Estimated by a model fitted to DFT

Te migration by the vacancy mechanism in HfO2 (Pca21) (polar orthorhombic, on O's site, paired with a vacancy of O, charge -2) was studied in surrogate HSE06, where its migration barrier equals 3.57 eV.
Within ML-predicted HSE06, vacancy-mediated Ni diffusion in Al2O3 (R-3c) (corundum, on Al's site, paired with a vacancy of Al, charge -2) is found to have an activation energy for migration of 2.42 eV.
Within ML-HSE06, the Ti_Si-Li_i pair in 4H-SiC is found to have a binding energy evaluated at the conduction band's bottom of 1.06 eV.
C migration by the interstitial mechanism in Si (Fd-3m) (diamond-cubic, charge -2) was studied in ML-estimated HSE06, where its migration barrier equals 0.76 eV.